These calculated values have been blurred a little, so none is exact.

This section concerns a GaN channel with an amorphous SiSnO<sub>4</sub> dielectric (remark: a learned potential made the glass; this method failed a lab check: barrier for electrons), whose CBO (SiSnO<sub>4</sub> relative to GaN) in approximate r2SCAN with hybrid band edges is 0.1 eV.
The approximate HSE06 with spin–orbit coupling valence band offset ΔE<sub>v</sub> (positive if lower in AlP) for In0.125Al0.375Ga0.5As0.125P0.875/AlP on GaP(001) is about 0.70 eV.
The approximate DFT-r2SCAN value of the work of separation W<sub>sep</sub> without relaxation for the amorphous Al<sub>2</sub>O<sub>3</sub>–crystalline Cu<sub>3</sub>Nb interface, with 2 interfacial O atoms per nm² (remark: a learned potential made the glass) is 2.8 J/m2.
For Si-site C at the junction of amorphous Ti<sub>0.50</sub>(Si,Ge)0.50 with Si<sub>0.5</sub>Ge<sub>0.5</sub> (sample no. 17, layer 3, site no. 1, local environment: 3 Ge, 1 Si), approximate HSE06 with spin–orbit coupling gives the segregation energy with respect to a bulk site as about -0.12 eV.
The short answer is that the approximate DFT-HSE06 binding energy of the complex (neutral defects, positive if bound) for the complex formed by S at the O position and F at the O position (SO–FO) in ZnO (zinc oxide) is about 0.28 eV.
For the Al<sub>0.25</sub>Ga<sub>0.75</sub>N/GaN(0001) heterojunction with an interfacial Cu interstitial (incorporated dose: 0.95x10^14 at/cm2), we find the approximate DFT-r2SCAN dopant energy at the interface relative to that in bulk GaN to be about -0.04 eV.
With exchange and correlation described by approximate DFT-r2SCAN, the (0 1 0) in-plane migration barrier (upper bound) for migration of the Mo interstitial in polar orthorhombic hafnium oxide (#29, doubly positive) (remark: If the spin changes on the way, to 2 unpaired electrons, the barrier in r2SCAN could be as low as 2.79 eV; If the spin changes on the way, to 2 unpaired electrons, the barrier in HSE06 could be as low as 2.98 eV) is 3.1 eV.
According to approximate DFT-r2SCAN, the binding energy of the complex (Al<sub>Si</sub><sup>-</sup> + N<sub>O</sub><sup>4+</sup> ⇌ (Al<sub>Si</sub>-N<sub>O</sub>)<sup>3+</sup>, positive if bound) for Al on Si's site next to N on O's site in HfSiO4 (I41/amd) equals about 4.46 eV.
Within the approximate DFT-HSE06 approximation, the three-dimensional migration energy for S migration by the interstitial mechanism in GeO2 (P3121, α-quartz, charge +2) takes the value 0.7 eV.
We report the approximate r2SCAN+rVV10 with HSE06 band edges valence band offset ΔE<sub>v</sub> (positive if lower in HfNI) for a bilayer with HfNI on top of MoSeS (remark: this method failed a lab check: barrier for holes) as about -1.1 eV.
